Crystal  Space group  Theory  Predicted bandgap [eV]
Ca$_{7}$Y$_{14}$ZrRh$_{28}$  R3m  ML-DFT-r2SCAN  0.00
K$_{3}$TaSe$_{4}$  Pnma  ML-r2SCAN+rVV10  2.52